# A fitted model's guesses for known or invented materials (not simulated directly)

formula, functional, remark, conduction band offset ΔE_c (positive if lower in β-In0.25Ga1.75O3) [eV]
β-(InxGa1−x)2O3 (x = 0.125)/β-Al0.75In0.5Ga0.75O3 heterojunction on β-Al2O3(010), an ML model of a dielectric-dependent hybrid + spin-orbit coupling, this method failed a lab check, 0.2